Surrogate-model predictions

ZnSe(111)B/SrMg2Sb2(0001) interface | estimated r²SCAN+rVV10 | separation work: 1.06 J m⁻²
PbI2(0001) [4H polytype]/cubic ZnS(111)B interface | estimated r²SCAN+rVV10 | separation work: 0.24 J m⁻²
InGaAs2(100) [zincblende (110)]/AgCoO2(10-10) interface | estimated r²SCAN+rVV10 | separation work: 0.95 J m⁻²
NdTe(100)/Ba2Bi2O5(100) interface | estimated r²SCAN+rVV10 (remark: this method failed a lab check: work of separation) | separation work: 0.87 J m⁻²